Estimates for ideal, clean interfaces

1. Pnma NiSi(001) on Cmcm Pd3Te2(110): ML-predicted r2SCAN+rVV10 ideal work of separation 2.5 J m⁻²